Learned estimates of DFT results for possibly hypothetical materials:

| Compound | Symmetry | Functional | Remark | Result |
|---|---|---|---|---|
| In0.125Ga0.875As0.875Sb0.125/AlP on GaAs(110) | - | ML-HSE06 + spin-orbit coupling | this method failed a lab check | hole barrier from the first layer into the second 1.24 eV |
| film of TiSi2(001) [Fddd] on Nb5N6(0001) | - | ML-r²SCAN+rVV10 | this method failed a lab check | work of separation 2.56 J/m² |
| amorphous Si44Al30Y26 oxynitride with 17% N | - | ML-HSE06 | a learned potential made the glass | predicted gap with tail states 4.69 eV |
| Mg4WTi4N | I4/m | ML-r²SCAN+rVV10 | - | predicted band gap 0.00 eV |